ML-r²SCAN gives Sc4MgCa [C2/m, #12] a cohesive energy of 3.2 eV/atom.

ML-r2SCAN+rVV10 predicts that OsSi4P4 [P1, #1] has a cohesive energy of 5.0 eV/atom.

ML-r2SCAN+rVV10 predicts that TlInP2Se6 [P-1, #2] has a cohesive energy of 3.2 eV/atom.

ML-r2SCAN+rVV10 gives HfMoIr2Si2 [Pmn21, #31] a cohesive energy of 7.0 eV/atom.

ML-r²SCAN gives CaPd2GaIn [P4/nmm, #129] a cohesive energy of 3.8 eV/atom.

ML-r²SCAN predicts that Li2SnSiS4 [I-42m, #121] has a cohesive energy of 3.9 eV/atom.

ML-r²SCAN gives Na6TcPd4Cl18 [Fdd2, #43] a cohesive energy of 3.1 eV/atom.

ML-r²SCAN gives InLuAs2 [P-4m2] a cohesive energy of 3.9 eV/atom.

ML-r²SCAN predicts that CaPtI4 [I4/mcm, #140] has a cohesive energy of 3.0 eV/atom.

ML-r²SCAN predicts that Hf3Zn3NiIr4Ru3 [P21, #4] has a cohesive energy of 6.0 eV/atom.

ML-r²SCAN predicts that Ca2Y3Mg10Co5 [Amm2, #38] has a cohesive energy of 2.9 eV/atom.

ML-r²SCAN gives Cs9K6C10I5 [Cm, #8] a cohesive energy of 3.7 eV/atom.

ML-r²SCAN predicts that Ca2Zr [I4/mmm, #139] has a cohesive energy of 3.1 eV/atom.

ML-r²SCAN predicts that Cd3Ag4I10 [C2/m, #12] has a cohesive energy of 2.1 eV/atom.

ML-r²SCAN gives YbNiMg2 [Cmcm] a cohesive energy of 2.8 eV/atom.

ML-r²SCAN predicts that W2RhB2 [Immm, #71] has a cohesive energy of 7.2 eV/atom.

ML-r²SCAN gives SrSiNiPPd [I4mm, #107] a cohesive energy of 4.5 eV/atom.

ML-r²SCAN gives NaLa3Ti2Sb2O14 [C2/m, #12] a cohesive energy of 6.0 eV/atom.

ML-r²SCAN gives Ba3ZrO6 [R-3, #148] a cohesive energy of 5.8 eV/atom.

ML-r²SCAN gives Ba2CaO2Cl2 [Cmce, #64] a cohesive energy of 5.0 eV/atom.

ML-r²SCAN gives Mo3Sb [I4/mcm] a cohesive energy of 4.7 eV/atom.

ML-r²SCAN predicts that CaYb2Ge3O10 [P21/m, #11] has a cohesive energy of 5.5 eV/atom.

ML-r²SCAN gives V13Cr2 [P-1, #2] a cohesive energy of 4.5 eV/atom.

ML-r²SCAN predicts that K4Cd6BaCl24 [P1, #1] has a cohesive energy of 2.7 eV/atom.

ML-r2SCAN+rVV10 gives N18H13O2Cl [C2, #5] a cohesive energy of 3.7 eV/atom.

ML-r²SCAN predicts that Sr2PbZr3O9 [Pnma, #62] has a cohesive energy of 6.6 eV/atom.

ML-r²SCAN predicts that Sc4Ag2ZnGa [R-3m, #166] has a cohesive energy of 3.7 eV/atom.

ML-r²SCAN predicts that MgTi3 [Pm-3m] has a cohesive energy of 3.8 eV/atom.

ML-r²SCAN predicts that YLu2BN4 [C2/c] has a cohesive energy of 6.5 eV/atom.

ML-r²SCAN predicts that BaSi3 [Cmcm, #63] has a cohesive energy of 4.3 eV/atom.

ML-r2SCAN+rVV10 predicts that Mg8Al4SbTe8As3 [Pnma, #62] has a cohesive energy of 3.4 eV/atom.

ML-r²SCAN predicts that CaGaAl4S8 [P-3m1] has a cohesive energy of 4.3 eV/atom.